Task: estimate the ML-r²SCAN+U result for monoclinic strontium metaborate (C2/c, monoclinic).
Answer: minimum lattice thermal conductivity 1.4 W/(m K)

Q: What does ML-r²SCAN+rVV10 give for trigonal MgCd₄S₅ (P3m1, trigonal) (absolute temperature 300 K)?
A: The frequency below which heat is carried (50%) is 41 cm-1.

Q: What does ML-r²SCAN give for orthorhombic ScHgGa₄ (Immm, orthorhombic)?
A: The interband ε2 (3 eV) is 17.

Q: What does ML-r²SCAN give for tetragonal Be₂Ge₉N₃F₁₃ (I4, tetragonal) (absolute temperature 300 K)?
A: The median free path (heat carriers) is 9 nm.

Task: estimate the ML-r²SCAN result for orthorhombic LaY₃H₄S₄ (Pbcn, orthorhombic).
Answer: hole polaron mass 0.8 m_e

Q: What does ML-r²SCAN give for NbVCo (Cmcm)?
A: The reflectance (550 nm) is 61 %.

Task: estimate the ML-r²SCAN result for monoclinic HfIn₂SnAs₂O₉ (C2, monoclinic).
Answer: electron mass (along c) 1.1 m_e

Task: estimate the ML-r²SCAN result for monoclinic Sc₂HfV₃As₆ (C2/m, monoclinic).
Answer: states at Fermi level with spin-orbit coupling 0.30 per eV per atom